At the ML model of a dielectric-dependent hybrid+SOC level, the interface of LaIn₀.₅Y₀.₅O₃ with LaLu₀.₇₅Y₀.₂₅O₃ on SrSnO₃(001) (remark: this method failed a lab check) shows a ΔE_v (LaIn₀.₅Y₀.₅O₃ relative to LaLu₀.₇₅Y₀.₂₅O₃) of -0.3 eV.
According to an ML model of a dielectric-dependent hybrid+SOC, the interface of K₀.₅Na₀.₅NbO₃ with SrSnO₃ on KTaO₃(001) (remark: this method failed a lab check) has a ΔE_v (K₀.₅Na₀.₅NbO₃ relative to SrSnO₃) of 0.7 eV.